Estimates, from a fitted model

Columns: ML-estimated band gap energy [eV]; ML-estimated compression modulus [gigapascals]; ML-estimated average volume per atom [Å³ per atom]
Zn₃IrRu₂O₉: 0.49, 190, 10.6
Cs₅Mn₂InSb₄: 0.98, 17, 40
ZrSe₄Br₆: 1.96, 12, 31
KAgH₀.₀₅Zr₁.₉₅S₂N₂: 1.92, 79, 18.7
Ba₀.₈Hg₀.₂Te: 1.89, 33, 39
Y₃GaS₅.₈Te₀.₂: 2.63, 74, 23
Ge₂Bi₂Te₄S: 0.44, 40, 29
SiNiTeO₆: 3.78, 160, 10.3
FeMgBiBr (P4/nmm): 0.64, 38, 24
K₀.₂Tl₀.₈AgSe₂ (P3̄1m): 0.96, 35, 27
NbAgS2O7: 3.01, 37, 13.7
Cu₂CrO₄: 1.42, 90, 11.4
CsI0.9Br0.1: 5.92, 13, 47
MgTa₂N₄: 1.82, 210, 11.9
Na4SrP6O18 (C2/c): 7.21, 47, 12.9
Tl₂Ge(AsS₃)₂: 1.98, 22, 25
Ag₂Cu₂Sn₄O₁₁: 2.30, 150, 12.2
NdMg₃P₃ (P6₃/mmc): 1.20, 62, 22
HoGa₃Pb₂O₈: 3.58, 77, 15.2
Mg₀.₁₄Sc₁.₈₆O₃: 6.13, 180, 12.0
CeErSe3: 1.11, 72, 26
Cs₁.₉₆Na₀.₀₄CdSi₃Se₈: 2.81, 18, 30
Al₀.₉Mn₀.₁N: 5.06, 200, 10.8
RbSnIBr₂: 1.85, 15, 39
Sr₂AlSe₃.₆P₀.₄: 2.41, 41, 27
HgMgSbSe₃ (Cmcm): 1.44, 36, 25
Cr₃.₉Ni₀.₁O₁₁: 1.12, 22, 14.8
BaTiS2.9Te0.1: 0.27, 58, 23
HoSc(FeO3)2 (P63cm): 1.82, 170, 11.6
Ba2Rb2ZnCl8 (C2/m): 6.76, 21, 31
LaGdO₃: 5.60, 130, 15.5
Zn₄Te₆H₂Se₂O₂₃: 3.75, 45, 13.6